Machine-learning estimates, not calculations

Within ML-predicted r2SCAN+rVV10, a TiSi2(001) (Cmcm)/Hf2S(10-12) (P63/mmc) stack is found to have an ideal work of separation of 3.35 J m-2.
Within ML-predicted r2SCAN+rVV10, a HfN(100) (Fm-3m)/K(100) (Im-3m) stack is found to have an ideal work of separation of 0.4 J m-2.
P63/mmc Tb(10-10) on Pm-3m ZrRu(100) was studied in ML-predicted r2SCAN+rVV10, where its ideal work of separation equals 3.99 J m-2.
Within ML-predicted r2SCAN+rVV10, a Na2S(111) (Fm-3m)/AlP(111)B (F-43m) stack is found to have an ideal work of separation of 0.36 J m-2.
Within ML-predicted r2SCAN+rVV10, a TiN(100) (Fm-3m)/ZnWO4(111) (P2/c) stack (remark: this method failed a lab check: work of separation) is found to have an ideal work of separation of 1.04 J m-2.
a PdGe(101) (Pnma)/ErMg(111) (Pm-3m) stack was studied in ML-predicted r2SCAN+rVV10, where its ideal work of separation equals 3.04 J m-2.
a Pm(0001) (P63/mmc)/CuAl2(110) (I4/mcm) stack was studied in ML-predicted r2SCAN+rVV10, where its ideal work of separation equals 2.71 J m-2.
Co(0001) in contact with LiYF4(101) was studied in ML-predicted r2SCAN+rVV10 (remark: this method failed a lab check: a work of adhesion's change between two substrates), where its ideal work of separation equals 0.48 J m-2.
Within ML-predicted r2SCAN+rVV10, a Nb3B4(001) (Immm)/CaMg2Sb2(0001) (P-3m1) stack (remark: this method failed a lab check: work of separation) is found to have an ideal work of separation of 1.88 J m-2.
Within ML-predicted r2SCAN+rVV10, a TiC(100) (Fm-3m)/BaNiO3(10-10) (P63/mmc) stack (remark: this method failed a lab check: work of separation) is found to have an ideal work of separation of 0.4 J m-2.
Within ML-predicted r2SCAN+rVV10, P-6m2 TaN(11-20) on Pm-3m HfRu(110) is found to have an ideal work of separation of 3.81 J m-2.
Within ML-predicted r2SCAN+rVV10, Zr(0001) in contact with B-terminated MgB2(0001) (remark: this method has passed no lab check, and failed one on pairs that react) is found to have an ideal work of separation of 7.59 J m-2.
Within ML-predicted r2SCAN+rVV10, Rh(001) in contact with N-terminated Ta2N(−12−11) (remark: this method has passed no lab check, and failed one on pairs that react) is found to have an ideal work of separation of 4.87 J m-2.
a TaNi3(001) (Pmmn)/Ni3Sn4(100) (C2/m) stack was studied in ML-predicted r2SCAN+rVV10, where its ideal work of separation equals 3.56 J m-2.
Within ML-predicted r2SCAN+rVV10, a La(111) (Fm-3m)/TaN(11-20) (P-6m2) stack is found to have an ideal work of separation of 3.12 J m-2.
an Y2BiO2(103) (I4/mmm)/Ta2Si(101) (I4/mcm) stack was studied in ML-predicted r2SCAN+rVV10, where its ideal work of separation equals 1.95 J m-2.